Estimated by a model fitted to DFT

ML-estimated r2SCAN+rVV10 gives Nb3Pt(111) [Pm-3n]/ThN(100) [Fm-3m] a work of separation (WoS) of 3.07 J m⁻².
ML-estimated r2SCAN+rVV10 gives LaCuO3(01-12) [R-3c]/NaN3(01-12) [R-3m] (remark: this method failed a lab check: work of separation) a work of separation (WoS) of 0.66 J m⁻².